| Compound | Symmetry | Theory | Remark | Result |
|---|---|---|---|---|
| Sr$_{3}$Ir–a-ZrO$_{2}$ interface | - | ML-r²SCAN | a learned potential made the glass | W$_{sep}$ (unrelaxed) 2.72 J m-2 |
| K$_{2}$VF$_{5}$ | Immm | ML-r2SCAN+U | - | hole effective mass 27.2 m_e |